{"compound": "Ni2B contact to BeTe(001)", "method": "ML-r2SCAN with HSE06 band edges", "remark": "this method failed a lab check", "electron injection barrier [eV]": 1.95}
{"compound": "MoSi3 on SiO2", "method": "ML-r2SCAN", "remark": "a learned potential made the glass", "work of separation W_sep without relaxation [J/m²]": 0.45}
{"compound": "Sc8NiTe7 (scandium nickel telluride)", "space_group": "P-62m", "method": "ML-r2SCAN+rVV10", "bulk modulus K [GPa]": 69}
{"compound": "Pt3Ga contact to diamond(111)", "method": "ML-r2SCAN", "interface energy per unit area [J/m²]": 3.50}